Estimated by a model fitted to DFT

According to surrogate r2SCAN+rVV10, TaN(101̄1) [P6̄m2] on a RbI(100) substrate (remark: this method failed a lab check: work of separation) has a work of separation of 0.5 J/m².
According to surrogate r2SCAN+rVV10, P63/mmc V2AlC(0001) on Pm-3m TmAu(111) has a work of separation of 3.3 J/m².
At the surrogate r2SCAN+rVV10 level, P41212 Ti5Si4(101) on P-62m Pt2Ge(10-11) shows a work of separation of 4.1 J/m².
According to surrogate r2SCAN+rVV10, AlB₂(0001) on an In(001) substrate has a work of separation of 1.3 J/m².